According to ML-r2SCAN meta-GGA, Ba3Cu2Fe2O5S2 [I4/mmm] has a heat capacity per unit mass at constant volume and 298 K of 0.389 kJ/(kg K). According to ML-r2SCAN meta-GGA, B4Co3Ru [Imm2] has a heat capacity per unit mass at constant volume and 298 K of 0.450 kJ/(kg K). According to ML-r²SCAN+rVV10, TaF5 (tantalum(V) fluoride) [Pnma] has a heat capacity per unit mass at constant volume and 298 K of 0.442 kJ/(kg K). According to ML-r²SCAN+rVV10, La3SbTe2 [Immm] has a heat capacity per unit mass at constant volume and 298 K of 0.186 kJ/(kg K). According to ML-r2SCAN meta-GGA, AuMgSr [P-62m] has a heat capacity per unit mass at constant volume and 298 K of 0.234 kJ/(kg K). According to ML-r2SCAN meta-GGA, RbNbO3 [P-1] has a heat capacity per unit mass at constant volume and 298 K of 0.429 kJ/(kg K). According to ML-r2SCAN meta-GGA, AuBi2Sb2 [C2/m] has a heat capacity per unit mass at constant volume and 298 K of 0.146 kJ/(kg K). At the ML-r2SCAN meta-GGA level, Br5NPr4S3Te2 [P63mc] shows a heat capacity per unit mass at constant volume and 298 K of 0.269 kJ/(kg K). According to ML-r2SCAN meta-GGA, CGa2Ta4 [P-3m1] has a heat capacity per unit mass at constant volume and 298 K of 0.178 kJ/(kg K). According to ML-r²SCAN+U, Zn2(AsO4)Cl [P21/m] has a heat capacity per unit mass at constant volume and 298 K of 0.514 kJ/(kg K). According to ML-r²SCAN+rVV10, InNi2S6 [C2/m] has a heat capacity per unit mass at constant volume and 298 K of 0.468 kJ/(kg K). At the ML-r2SCAN meta-GGA level, NaMn2(SbO4)3 [R-3c] shows a heat capacity per unit mass at constant volume and 298 K of 0.480 kJ/(kg K). At the ML-r2SCAN meta-GGA level, CaIrMnO6 [P312] shows a heat capacity per unit mass at constant volume and 298 K of 0.427 kJ/(kg K). According to ML-r²SCAN+rVV10, MnS2 (manganese disulphide) [P63/mmc] has a heat capacity per unit mass at constant volume and 298 K of 0.548 kJ/(kg K). According to ML-r2SCAN meta-GGA, O10Sn3Ti2 [P4122] has a heat capacity per unit mass at constant volume and 298 K of 0.458 kJ/(kg K). According to ML-r2SCAN meta-GGA, BaLi2S4Sn [I-42m] has a heat capacity per unit mass at constant volume and 298 K of 0.456 kJ/(kg K). At the ML-r2SCAN meta-GGA level, Cu2BeTiS4 [I-42m] shows a heat capacity per unit mass at constant volume and 298 K of 0.553 kJ/(kg K). At the ML-r²SCAN+rVV10 level, BiCaScY [F-43m] shows a heat capacity per unit mass at constant volume and 298 K of 0.251 kJ/(kg K). According to ML-r2SCAN meta-GGA, CaZn(CO3)2 [R-3] has a heat capacity per unit mass at constant volume and 298 K of 0.698 kJ/(kg K). According to ML-r2SCAN meta-GGA, Y2Be2HfO7 [P-421m] has a heat capacity per unit mass at constant volume and 298 K of 0.433 kJ/(kg K). At the ML-r²SCAN+U level, BNiO6Pr2 [P21/c] shows a heat capacity per unit mass at constant volume and 298 K of 0.413 kJ/(kg K). At the ML-r2SCAN meta-GGA level, AlGaLi2O4 [P-3m1] shows a heat capacity per unit mass at constant volume and 298 K of 0.798 kJ/(kg K). At the ML-r²SCAN+U level, Cs3Cr2Au9Se6O18F28 [P-3m1] shows a heat capacity per unit mass at constant volume and 298 K of 0.364 kJ/(kg K). At the ML-r2SCAN meta-GGA level, La3SeAsS7 [P63] shows a heat capacity per unit mass at constant volume and 298 K of 0.348 kJ/(kg K).